Hf3ScFe4Si8Rh4 [P312] / ML-r2SCAN meta-GGA / free-carrier plasma frequency: 1.81 eV
LaPd6Si3 [P21/c] / ML-r2SCAN meta-GGA / E_f: -0.80 eV/atom